Properties predicted by machine learning for materials that may not exist (not first-principles results)

ML-DFT-r2SCAN run on amorphous Si–La–Y–O (21.1 at.% Si, 13.2 at.% La, 1.4 at.% Y and 64.2 at.% O) (remark: a learned potential made the glass) finished: estimated gap with tail states = 4.57 eV
ML-DFT-HSE06 run on amorphous Ti53Y39S8 oxide (remark: a learned potential made the glass) finished: estimated gap with tail states = 4.25 eV